CdMgGe2As4 [I-4], Al dopant on a Mg site (Al_Mg) / ML-DFT-HSE06 (remark: further charges may be stable) / E(0/+) - E_VBM 1.09 eV
MgCO3 [R-3c], H in an interstitial position (H_i) / ML-r2SCAN with HSE06 band edges (remark: further charges may be stable) / E(0/+) - E_VBM 4.15 eV
ordered GaSb0.5As0.5 [P-4m2], As self-interstitial (As_i) / ML-DFT-HSE06 (remark: further charges may be stable) / E(0/+) - E_VBM 0.20 eV
Ca4Al6O13 [I-43m], Cl on O's site / ML-r2SCAN with HSE06 band edges (remark: further charges may be stable) / E(0/+) - E_VBM 5.19 eV
Pb4ZrTi3O12 [I4mm], interstitial H / ML-DFT-HSE06 (remark: further charges may be stable) / E(0/+) - E_VBM 2.96 eV
Ga2Cd2AlSb7 [Cm], Si dopant on an Al site (Si_Al) / ML-r2SCAN with HSE06 band edges (remark: further charges may be stable) / E(0/+) - E_VBM 0.70 eV
MgSc2Se4 [Fd-3m], Se vacancy (V_Se) / ML-DD-RSH-CAM (remark: further charges may be stable) / E(0/+) - E_VBM 2.25 eV
SrAl2O7B2 [R32], O self-interstitial (O_i) / ML-r2SCAN with HSE06 band edges (remark: further charges may be stable) / E(0/+) - E_VBM 0.85 eV
NdKS2 [R-3m], F dopant on a S site (F_S) / ML-DFT-HSE06 (remark: further charges may be stable; 4f levels left out) / E(0/+) - E_VBM 3.10 eV
Al3AgAs2Te2 [C2], Ge dopant on an Al site (Ge_Al) / ML-DFT-HSE06 (remark: further charges may be stable) / E(0/+) - E_VBM 1.23 eV
La2MgO4 [Aem2], O vacancy (V_O) / ML-DFT-HSE06 (remark: further charges may be stable) / E(0/+) - E_VBM 4.07 eV
AlN [P63mc], Si on Al's site / ML-PBE0 (remark: further charges may be stable) / E(0/+) - E_VBM 5.78 eV
MgBeB14 [P21], interstitial Mg / ML-DD-RSH-CAM (remark: further charges may be stable) / E(0/+) - E_VBM 1.96 eV
PdMg2GeSe4 [I-42m], Ge on Mg's site / ML-r2SCAN with HSE06 band edges (remark: further charges may be stable) / E(0/+) - E_VBM 0.79 eV
Ba2GdSbO6 [R-3], F on O's site / ML-DFT-HSE06 (remark: further charges may be stable) / E(0/+) - E_VBM 4.42 eV
Zn3Sr3Te2O12 [Ia-3d], antisite Sr on the Zn sublattice (Sr_Zn) / ML-r2SCAN with HSE06 band edges (remark: further charges may be stable) / E(0/+) - E_VBM 0.79 eV